Rough figures, taken from calculations and perturbed at random.

The approximate HSE06 prediction for the interface segregation energy with respect to a bulk-like site in In0.5Ga0.5P of Be_Al, Be_Ga or Be_In at the In0.5Al0.5P/In0.5Ga0.5P(001) interface (1.55×10¹⁴ per cm²) is about -0.01 eV.
The table lists the approximate r2SCAN+rVV10 with HSE06 band edges n-type Schottky barrier for In(101) on CuInSe2(101) (remark: this method failed a lab check: a barrier's change between two metals on one substrate) as -0.3 eV.
Result for the (Si_Hf–Lu_Hf) defect complex in monoclinic HfO2 (P21/c, No. 14), approximate HSE06 level, binding energy of the complex (neutral defects, energy cost of separating the pair): 0.89 eV.
With approximate PBE0, the E(0/2-) - E_VBM for Mg_Hf in ferroelectric orthorhombic HfO2 (remark: the host may rearrange around Mg_Hf(0)) is 1.20 eV.
The E(2-/3-) - E_VBM obtained with approximate HSE06 for the (Be_Si–Al_Si) defect complex in 4H-SiC is about 2.16 eV.
Result for S substituting for Si in atomic layer 1 of the interface between amorphous Ti0.50Si0.50 and Si (site 2, coordinated by 2 Ti and 3 Si, sample 13), approximate r2SCAN (Ansatz, on VASP's structure, k points: 4) level, bulk-to-site segregation energy: about -1.51 eV.
